Surrogate-model predictions for real and hypothetical materials:

| crystal | space group | system | method | remark | result |
|---|---|---|---|---|---|
| Fe(110) on LaGaO3(100) (orthorhombic perovskite structure) | - | - | ML-r2SCAN+rVV10 with HSE06 band edges | - | electron barrier 1.72 eV |
| Cu2O (111)/AgCu2PS4 (110) interface | - | - | ML-r2SCAN+rVV10 with HSE06 band edges | - | valence offset (film less substrate) 0.45 eV |
| Ag (111) deposited on SrF2 (111) (fluorite type) | - | - | ML-r2SCAN+rVV10 | this method failed a lab check | work of separation 0.42 J/m² |
| Ag (001) deposited on Ni2B (101) (CuAl2 type) | - | - | ML-r2SCAN+rVV10 | this method failed a lab check | work of separation 2.73 J/m² |
| CaTe (100)/GaP (100) interface | - | - | ML-r2SCAN+rVV10 | this method failed a lab check | work of separation 0.66 J/m² |
| Be3TeSe2 | #9 | - | ML-r2SCAN+rVV10 | - | hole mass 0.54 m_e |
| F-43m ZnSe(111)A on R-3m Sr2NBr(0001) | - | - | ML-r2SCAN+rVV10 | this method failed a lab check | work of separation 0.56 J/m² |
| NbTe2 homobilayer | - | - | ML-r2SCAN+rVV10 | this method failed a lab check | work of separation 0.452 J/m² |
| BaW/a-HfO2 stack | - | - | ML-r²SCAN | a learned potential made the glass; this method failed a lab check | effective work function 3.28 eV |
| La3Ag2V7 | #166 | - | ML-r²SCAN | - | plasma frequency 1.94 eV |
| Cu3Sn | #225 | (311) surface plane | an ML model of the study of adsorption in HSE06 (starting from r2SCAN's structures) | - | adsorption energy of H by HSE06 -0.21 eV |
| Pu3Al2 | P42/mnm | - | ML-r²SCAN | - | plasma frequency 1.54 eV |
| Ba2Sr3Ca5 | #15 | - | ML-r²SCAN | - | estimated band gap 0.00 eV |
| KAl3InAuO8 | #14 | (100) surface plane | ML-r²SCAN | - | surface energy 0.56 J/m2 |
| Rb2MgBr4 | Pnma | - | ML-DD-r2SCANH with spin-orbit coupling | - | estimated band gap 7.37 eV |
| Y4MgTe5 | #87 | (121) surface plane | ML-r²SCAN | - | work function 3.01 eV |